These calculated values have been blurred a little, so none is exact.

We report the approximate r2SCAN+rVV10 work of separation for P-62m TaN(10-10) on Pm-3n W(110) as about 5.09 J/m^2.
According to approximate r2SCAN+rVV10, the work of separation for hexagonal Mo2GaC(0001)/monoclinic HZO(001) [ferroelectric hafnia (100)] (remark: this method failed a lab check: work of separation) equals about 2.05 J/m^2.
Going by approximate r2SCAN+rVV10, the work of separation for tetragonal indium(101)/cubic cuprous oxide (111) (remark: this method failed a lab check: work of separation) should be 1.51 J/m^2.
Method: approximate r2SCAN+rVV10; property: work of separation; structure: the wurtzite-type gallium nitride (10−10)–Pt3Sn(111) interface (remark: this method failed its lab check); value: 2.1 J/m^2.
Question: For P-4m2 InGaP2(100) [zincblende (110)] on R3m BaTiO3(11-20), what is the work of separation in approximate r2SCAN+rVV10? Answer: about 0.92 J/m^2.
For tetragonal TaMoN(001)/tetragonal CdZnTe2(001) [zincblende (100)] (remark: this method failed a lab check: work of separation), we find the approximate r2SCAN+rVV10 work of separation to be 1.38 J/m^2.
For reference, the approximate r2SCAN+rVV10 work of separation for orthorhombic yttrium monosilicide (010)/rhombohedral scandium borate (10-11) (remark: this method failed a lab check: work of separation) is about 1.47 J/m^2.
Approximate r2SCAN+rVV10 predicts the work of separation for tetragonal zirconium trialuminide (001)/orthorhombic lanthanum indate (001) (remark: this method failed a lab check: work of separation) to be about 2.7 J/m^2.
In approximate r2SCAN+rVV10, the work of separation associated with hexagonal AuSn(10-10)/tetragonal tantalum arsenide (001) is 2.20 J/m^2.
The work of separation for hexagonal iron monostannide (0001)/hexagonal Ca5P3O12F(0001) (remark: this method failed a lab check: work of separation), according to approximate r2SCAN+rVV10, is 0.0 J/m^2.
Estimated work of separation for cubic cadmium telluride (100)/orthorhombic Te2SO7(010) (approximate r2SCAN+rVV10): about 0.35 J/m^2.
The entry for rhombohedral nickel(II) sulfide (11-20)/tin selenide (010) [Cmcm] (remark: this method failed a lab check: work of separation) records the approximate r2SCAN+rVV10 work of separation as 0.4 J/m^2.
If you need the work of separation for tetragonal niobium tetratelluride (100)/cubic yttrium platinum antimonide (110) (remark: this method failed a lab check: work of separation), approximate r2SCAN+rVV10 gives 1.00 J/m^2.
